Machine-learning estimates, not calculations

Compound, Functional, Remark, Work of separation [J m-2]
cubic SrMg (111)/hexagonal Hf (10-11) interface, ML-predicted r2SCAN+rVV10, -, 2.12
tetragonal NbGa3 (001)/cubic Ba3SnO (100) interface, ML-predicted r2SCAN+rVV10, -, 1.69
hexagonal SrPd5 (10-10)/rhombohedral AgScO2 (0001) interface, ML-predicted r2SCAN+rVV10, this method failed a lab check: work of separation, 2.24
rhombohedral Ni3S2 (10-11)/orthorhombic ZrPtGe (100) interface, ML-predicted r2SCAN+rVV10, -, 3.51
tetragonal Mo2N (001)/orthorhombic TlI (001) interface, ML-predicted r2SCAN+rVV10, this method failed a lab check: work of separation, 0.95
Pt (001)/C-ended ζ-Fe2N-structured W2C (110) interface, ML-predicted r2SCAN+rVV10, "this method has passed no lab check, and failed one on pairs that react", 3.95
cubic DyH2 (111)/tetragonal CuAu (101) interface, ML-predicted r2SCAN+rVV10, -, 2.24
Fm-3m TiC(100) on P4/mmm TaRu(110), ML-predicted r2SCAN+rVV10, -, 3.79
cubic Ti2C (110)/cubic NbRuSb (110) interface, ML-predicted r2SCAN+rVV10, this method failed a lab check: work of separation, 3.25
cubic Nb3Au (100)/tetragonal Mo2N (001) interface, ML-predicted r2SCAN+rVV10, -, 3.87
Pd (001)/orthorhombic perovskite-structured YAlO3 (001) interface, ML-predicted r2SCAN+rVV10, this method failed a lab check: a work of adhesion's change between two substrates, 1.5
orthorhombic CrB (111)/cubic YbPd (111) interface, ML-predicted r2SCAN+rVV10, -, 2.85
orthorhombic Cr3C2 (001)/cubic BaMoO3 (100) interface, ML-predicted r2SCAN+rVV10, -, 3.9
cubic PdCu3 (110)/cubic Cs2PtCl6 (110) interface, ML-predicted r2SCAN+rVV10, this method failed a lab check: work of separation, 0.64
tetragonal TaAs (103)/orthorhombic Na2PtO2 (011) interface, ML-predicted r2SCAN+rVV10, this method failed a lab check: work of separation, 0.58
cubic Rh (110)/monoclinic BiS2 (10-1) interface, ML-predicted r2SCAN+rVV10, this method failed a lab check: work of separation, 2.92
tetragonal NbP (101)/trigonal Ba5Ta4O15 (0001) interface, ML-predicted r2SCAN+rVV10, this method failed a lab check: work of separation, 0.36
RuAl(110) on BaF2(111) (fluorite structure), ML-predicted r2SCAN+rVV10, this method failed a lab check: a work of adhesion's change between two substrates, 0.57
hexagonal Er (10-10)/tetragonal HfH2 (101) interface, ML-predicted r2SCAN+rVV10, -, 2.44
tetragonal MnPt (110)/cubic LaAlO3 (110) interface, ML-predicted r2SCAN+rVV10, this method failed a lab check: work of separation, 1.61
I41/amd ScVO4(100) on P42/mnm NiF2(110), ML-predicted r2SCAN+rVV10, -, 1.05
orthorhombic CoB (001)/cubic Ti3AlC (111) interface, ML-predicted r2SCAN+rVV10, -, 5.95
Pm-3m ThRh3(110) on Fd-3m ZnGa2O4(110), ML-predicted r2SCAN+rVV10, this method failed a lab check: work of separation, 3.11
tetragonal TiGa3 (001)/tetragonal HfO2 (100) interface, ML-predicted r2SCAN+rVV10, this method failed a lab check: work of separation, 1.62
Bi (0001)/Sr-ended cubic perovskite-structured SrVO3 (001) interface, ML-predicted r2SCAN+rVV10, "this method has passed no lab check, and failed one on pairs that react", 0.56
hexagonal Ti5Si3 (0001)/hexagonal WC (11-20) interface, ML-predicted r2SCAN+rVV10, -, 4.2
orthorhombic V6Si5 (011)/hexagonal Ti2InN (10-10) interface, ML-predicted r2SCAN+rVV10, -, 1.99
cubic RbBr (100)/tetragonal Y2Ge2O7 (001) interface, ML-predicted r2SCAN+rVV10, -, 0.56
Pnnm CuSe2(101) on P63/mmc VP(10-10), ML-predicted r2SCAN+rVV10, -, 2
hexagonal WN (10-10)/orthorhombic Ni2Si (001) interface, ML-predicted r2SCAN+rVV10, -, 1.85
P-3m1 PtTe2(0001) on P63/mmc LaSeF(10-12), ML-predicted r2SCAN+rVV10, this method failed a lab check: work of separation, 0.5
P-3m1 TiSe2(0001) on Pm-3m Sc3InN(111), ML-predicted r2SCAN+rVV10, -, 2.07